Estimated by a model fitted to DFT

zinc-blende ZnSe, lithium–silicon complex (Li_Zn–Si_Se) / ML-predicted HSE06 / pair binding energy for Fermi level at the valence band maximum (positive means attraction) 1.42 eV
zinc-blende indium phosphide, carbon–scandium complex (C_P–Sc_In) / ML-predicted HSE06 / pair binding energy for Fermi level in the middle of the gap (positive means attraction) -0.03 eV
wurtzite zinc oxide [P6₃mc], aluminum–lanthanum complex (Al_Zn–La_Zn) / estimated HSE06 / pair binding energy for neutral pair from neutral constituents (positive means attraction) -0.38 eV
β-gallium oxide, lithium–molybdenum complex (Li_Ga–Mo_Ga) / estimated HSE06 / pair binding energy for Li_Ga′ + Mo_Ga••• -> (Li_Ga–Mo_Ga)•• (positive means attraction) 1.66 eV
cubic yttrium oxide [Ia3̄], iodine–tantalum complex (I_O–Ta_Y) / ML-HSE06 / pair binding energy for I_O′ + Ta_Y• -> (I_O–Ta_Y)× (positive means attraction) 1.39 eV
CuAu-I ordered InGaAs₂, niobium–hydrogen complex (Nb_Ga–Hᵢ), chemically ordered alloy / ML-predicted HSE06 / pair binding energy for Fermi level at the conduction band minimum (positive means attraction) 0.35 eV
α-quartz silica [P3₂21], carbon–oxygen complex (C_Si–O_Si) / ML-HSE06 / pair binding energy for Fermi level at the conduction band minimum (positive means attraction) 0.8 eV
monoclinic zirconia [P2₁/c], vacancy–potassium complex (V_O–Kᵢ) / estimated HSE06 / pair binding energy for V_O′ + Kᵢ• -> (V_O–Kᵢ)× (positive means attraction) 0.95 eV
B1 magnesium oxide, barium–sodium complex (Ba_Mg–Na_Mg) / ML-predicted HSE06 / pair binding energy for Ba_Mg• + Na_Mg× -> (Ba_Mg–Na_Mg)• (positive means attraction) 0.75 eV
wurtzite gallium nitride [P6₃mc], boron–silicon complex (B_Ga–Si_N) / estimated HSE06 / pair binding energy for B_Ga× + Si_N′ -> (B_Ga–Si_N)′ (positive means attraction) 1 eV
monoclinic HfO2 [P21/c], Ta on Hf's site next to interstitial Mn / ML-HSE06 / pair binding energy for Ta_Hf• + Mnᵢ•• -> (Ta_Hf–Mnᵢ)••• (positive means attraction) -0.34 eV
rutile TiO2 [P42/mnm], Al on Ti's site next to Ca on Ti's site / surrogate HSE06 / pair binding energy for Fermi level at the host's own trapped hole's level (positive means attraction) 0.55 eV
cassiterite (tin dioxide), silicon–hydrogen complex (Si_Sn–Hᵢ) / ML-HSE06 / pair binding energy for Si_Sn× + Hᵢ• -> (Si_Sn–Hᵢ)• (positive means attraction) 0.49 eV
bixbyite indium oxide, zinc–vacancy complex (Zn_In–V_In) / estimated HSE06 / pair binding energy for Zn_In′ + V_In• -> (Zn_In–V_In)× (positive means attraction) 1.27 eV
h-boron nitride [P6₃/mmc], calcium–tantalum complex (Ca_B–Ta_B) / ML-HSE06 / pair binding energy for neutral pair from neutral constituents (positive means attraction) 3.11 eV
wurtzite aluminum nitride [P6₃mc], hydrogen–nitrogen complex (Hᵢ–Nᵢ) / ML-estimated HSE06 / pair binding energy for Hᵢ• + Nᵢ• -> (Hᵢ–Nᵢ)•• (positive means attraction) -0.21 eV